# Values estimated by a neural network for possibly hypothetical materials

Ta (100) [Im3̄m]/SrNiF₆ (112̄0) [R3̄m] was studied in ML-r²SCAN+rVV10 with HSE06 band edges (remark: this method failed a lab check), where its p-SBH equals 3.4 eV.
Cu₃Ge (100) [Pmmn]/BAs (110) [F4̄3m] was studied in ML-r²SCAN+rVV10 with HSE06 band edges (remark: this method failed a lab check), where its p-SBH equals 0.4 eV.
Within ML-r²SCAN+rVV10 with HSE06 band edges, TiTc (110) [Pm3̄m]/Cu₂SiSe₃ (010) [Cc] (remark: this method failed a lab check) is found to have a p-SBH of 1.0 eV.
Within ML-r²SCAN+rVV10 with HSE06 band edges, Ag (111) [Fm3̄m]/HfS₃ (001) [P2₁/m], coincidence cell 2 (remark: this method failed a lab check) is found to have a p-SBH of 1.7 eV.
Within ML-r²SCAN+rVV10 with HSE06 band edges, Pnma Ru2Si(100) on R-3m KHoS2(0001) (remark: this method failed a lab check; 4f levels left out) is found to have a p-SBH of 0.9 eV.
Within ML-r²SCAN+rVV10 with HSE06 band edges, Pm-3m SrTl(110) on Fm-3m PbS(100) (remark: this method failed a lab check) is found to have a p-SBH of 0.7 eV.
Within ML-r²SCAN+rVV10 with HSE06 band edges, PrMg (100) [Pm3̄m]/MgMoN₂ (0001) [P6₃/mmc], coincidence cell 2 (remark: this method failed a lab check; 4f levels left out) is found to have a p-SBH of 0.1 eV.
Within ML-r²SCAN+rVV10 with HSE06 band edges, Sr (0001) [P6₃/mmc]/K₃AuO (100) [Pm3̄m] (remark: this method failed a lab check) is found to have a p-SBH of 1.3 eV.
Within ML-r²SCAN+rVV10 with HSE06 band edges, Hf₃Si₂ (100) [P4/mbm]/SnF₃ (100) [Fm3̄m] (remark: this method failed a lab check) is found to have a p-SBH of 3.1 eV.
YMg (110) [Pm3̄m]/PdP₂O₆ (210) [Pmna] was studied in ML-r²SCAN+rVV10 with HSE06 band edges (remark: this method failed a lab check), where its p-SBH equals 2.2 eV.
Cd (101̄0) [P6₃/mmc]/RaF₂ (111) [Fm3̄m] was studied in ML-r²SCAN+rVV10 with HSE06 band edges (remark: this method failed a lab check), where its p-SBH equals 5.5 eV.
Within ML-r²SCAN+rVV10 with HSE06 band edges, WB₂ (0001) [P6₃/mmc]/PtO₂ (100) [Pnnm] (remark: this method failed a lab check) is found to have a p-SBH of 1.0 eV.